Estimates for ideal, clean interfaces

crystal, method, remark, W_sep [J/m²]
CsCl-type LiTl(100)/wurtz-stannite AgCd₂GaS₄(100), ML-predicted r²SCAN+rVV10, this method failed a lab check: work of separation, 1.3
titanium disilicide (001) (Fddd)/hexagonal dysprosium(0001), ML-predicted r²SCAN+rVV10, -, 3.02
I-42d CaGeN2(001) on Fm-3m TmN(100), ML-predicted r²SCAN+rVV10, -, 1.55
cubic SnF₃(110)/monoclinic hafnium trisulfide (001), ML-predicted r²SCAN+rVV10, -, 0.13
orthorhombic barium metasilicate (001)/monoclinic gallium oxide (100), ML-predicted r²SCAN+rVV10, -, 1.1
hexagonal LaZn₅(11-21)/hexagonal Pt₂Ge(10-11), ML-predicted r²SCAN+rVV10, -, 3.4
cubic Cu₃Au(100)/L-Mg₂NF(001), ML-predicted r²SCAN+rVV10, this method failed a lab check: work of separation, 1.45
hexagonal AuSn(0001)/kagome CoSn(10-10), ML-predicted r²SCAN+rVV10, -, 2.46
cubic Cu₃Au(111)/tetragonal tin(110), ML-predicted r²SCAN+rVV10, -, 1.98
rock-salt indium monotelluride (110)/orthorhombic FeAl₃Si₂(110), ML-predicted r²SCAN+rVV10, -, 1.21
P6/mmm ScB2(0001) on Pm-3m TiRu(111), ML-predicted r²SCAN+rVV10, -, 5.31
cubic zinc selenide (110)/tetragonal copper aluminum disulfide (101), ML-predicted r²SCAN+rVV10, -, 0.67
tetragonal molybdenum dioxide (100)/orthorhombic strontium bismuth tantalate (100), ML-predicted r²SCAN+rVV10, this method failed a lab check: work of separation, 1.3
rhombohedral PdCoO₂(01-12)/hexagonal cadmium sulfide (10-10), ML-predicted r²SCAN+rVV10, this method failed a lab check: work of separation, 0.79
CsCl-type YbIn(110)/tetragonal copper gallium sulfide (110), ML-predicted r²SCAN+rVV10, this method failed a lab check: work of separation, 1.56
L12 VRh₃(100)/tetragonal V₃B₂(100), ML-predicted r²SCAN+rVV10, -, 5.74
hcp erbium(0001)/orthorhombic distrontium silicide (010), ML-predicted r²SCAN+rVV10, this method failed a lab check: work of separation, 1.65
hexagonal Ta₂AlC(0001)/ilmenite-type calcium stannate (01-12), ML-predicted r²SCAN+rVV10, this method failed a lab check: work of separation, 2.82
B2 VTc(110)/rhombohedral RbHoSe₂(10-14), ML-predicted r²SCAN+rVV10, this method failed a lab check: work of separation, 1.48
cubic SrPd₂(100)/cubic gallium arsenide (100), ML-predicted r²SCAN+rVV10, this method failed a lab check: work of separation, 2.41
orthorhombic Pd₃S(111)/fcc nickel(111), ML-predicted r²SCAN+rVV10, -, 3.1
rhombohedral nickel(II) sulfide (02-21)/tetragonal InGaAs₂(112) [zincblende (110)], ML-predicted r²SCAN+rVV10, this method failed a lab check: work of separation, 0.89
monoclinic tantalum diarsenide (10-1)/rhombohedral RbNdS₂(10-14), ML-predicted r²SCAN+rVV10, this method failed a lab check: work of separation, 0.49
rhombohedral PdCoO₂(01-12)/orthorhombic scandium(III) telluride (001), ML-predicted r²SCAN+rVV10, this method failed a lab check: work of separation, 1.69
hexagonal zirconium(10-10)/cubic cesium lead fluoride (100), ML-predicted r²SCAN+rVV10, this method failed a lab check: work of separation, 1.88
trigonal platinum diselenide (0001)/orthorhombic strontium metavanadate (001), ML-predicted r²SCAN+rVV10, this method failed a lab check: work of separation, 0.3
titanium aluminide (101)/C40-type vanadium disilicide (0001) stack, ML-predicted r²SCAN+rVV10, "this method has passed no lab check, and failed one on pairs that react", 3.66
rhombohedral germanium telluride (11-20)/anti-bixbyite magnesium phosphide (110), ML-predicted r²SCAN+rVV10, -, 0.98
tetragonal BST50(100) [perovskite (110)]/orthorhombic strontium pyroniobate (010), ML-predicted r²SCAN+rVV10, -, 0.95
B2 ErMg(110)/cubic copper tantalum sulfide (100), ML-predicted r²SCAN+rVV10, this method failed a lab check: work of separation, 1.97
hexagonal YGa₂(10-11)/D022 NbGa₃(001), ML-predicted r²SCAN+rVV10, -, 2.51
P-3m1 ZrTe2(0001) on I-42d CuInSe2(101), ML-predicted r²SCAN+rVV10, this method failed a lab check: work of separation, 0.25